Machine-learning estimates, not calculations

formula & system & method & remark & +1/0 level below the conduction band minimum [eV] \\
\hline
monoclinic HfO2 & Cu_i interstitial beside Be replacing a Hf atom & ML-predicted HSE06 & shallow levels aren't counted & 4.41 \\